About these data: all values are estimated by a machine-learned model of the named method and are neither calculated nor measured. Some random noise has been added.

The E_bind for neutral defects (positive = bound) for a defect pair of a rhenium dopant on a beryllium site and a scandium interstitial in wurtzite beryllium oxide, according to surrogate HSE, is 0.3 eV.
When the NSnV complex in diamond-cubic germanium is treated with surrogate HSE, the total binding energy (neutral cluster relative to all its separate neutral parts, positive if bound) is about 2.41 eV.
In surrogate r2SCAN+rVV10, the relaxed work of adhesion associated with the Pt(111)/IrO2(110) interface with boron at a dose of 1.1e15 cm^-2 (remark: this method has passed no lab check, and failed one on pairs that react) is 4.0 J/m².
The table lists the surrogate r2SCAN+rVV10 interfacial work of separation (both surfaces relaxed, impurity retained by the one that binds it more strongly) for Cr(110) on TaN-ended ε-TaN-structured TaN(11-21) with an amount of zirconium equivalent to 0.08 ML between them (remark: this method has passed no lab check, and failed one on pairs that react) as 3.09 J/m².
The surrogate HSE functional places the pair dissociation energy (energy needed to split the neutral pair into isolated neutral defects) for hydrogen on the S sublattice adjacent to the Cl_S substitutional defect in 1L WS2 at 1.78 eV.
For the Ag_i defect at the interface between Er (hcp) and Si(100) (remark: an idealized interface), we find the surrogate r²SCAN minimum segregation energy (interface minus semiconductor interior, at the most favourable site) to be -3.3 eV.
